Read every value below as a machine-learned estimate of what the stated method would give, not as a calculation or measurement. Some random noise has been added.

What does surrogate r²SCAN give for the best-site segregation energy of a single Mo interstitial placed at the YZn3-on-Si(110) interface (remark: an idealized interface)? about -1.5 eV.
Note on the Sc interstitial located at the Ge(001)/Pd boundary (remark: an idealized interface): dopant segregation energy with surrogate r²SCAN is about -2.4 eV.
System: the Cu_i defect at the boundary between Si(111) and a film of Y (hcp) (remark: an idealized interface); functional: surrogate r²SCAN; segregation energy (dopant energy at the best interface site minus that inside the semiconductor): about -2.3 eV.
The value we adopt for the surrogate r²SCAN solute segregation energy (energy with the dopant at its preferred interface site less that with it in the semiconductor) of Ti at an interstitial site placed at the LaGe-on-Si(001) interface (remark: an idealized interface) is about -1.5 eV.
Within surrogate r²SCAN, the segregation energy (dopant energy at the best interface site minus that inside the semiconductor) for the Sr/Si(001) interface with one Cu atom in an interstitial position (remark: an idealized interface) comes to about -1.6 eV.
Result for one Ni atom in an interstitial position in the interfacial region of HfMo2/Si(110) (remark: an idealized interface), surrogate r²SCAN level, interface segregation energy (referenced to the dopant inside the semiconductor, negative if the best interface site attracts it): -2.20 eV.
If surrogate r²SCAN is used for an extra Co atom between lattice sites sitting between the Y film and the Si(110) surface (remark: an idealized interface), the resulting interfacial segregation energy is -1.9 eV.
If surrogate r²SCAN is used for RhGa on Si(111) with substitutional Bi on the Si site at the interface (remark: an idealized interface), the resulting segregation energy per dopant atom is about -1.6 eV.
Applied to a single Sb atom replacing Si at the PdGa/Si(111) interface (remark: an idealized interface), surrogate r²SCAN gives the interface segregation energy as -1.06 eV.
When one Bi atom in place of a host Si atom at the plane of contact between RhGe (MnP type) and Si(001) (remark: an idealized interface) is treated with surrogate r²SCAN, the interface segregation energy (lowest-energy interface site minus semiconductor bulk site) is -0.7 eV.
In the surrogate r²SCAN description of the Fe_i defect at the a-Al2Mg2O5/Si(001) interface (remark: an idealized interface; a learned potential made the glass), the interfacial dopant segregation energy is 0.0 eV.
The surrogate r²SCAN prediction for the dopant segregation energy (best interface site relative to the semiconductor interior, negative if the interface is preferred) of the HfGe/Si(111) interface with Sn on the Si sublattice (remark: an idealized interface) is -0.6 eV.
For the interface segregation energy (lowest-energy interface site minus semiconductor bulk site) of In substituting for Ge where Al meets Ge(111) (remark: an idealized interface), surrogate r²SCAN yields about -0.4 eV.
For Te at a site normally held by Ge at the buried interface of NbGe2-covered Ge(110) (remark: an idealized interface), the segregation energy at the surrogate r²SCAN level of theory is about -3.1 eV.
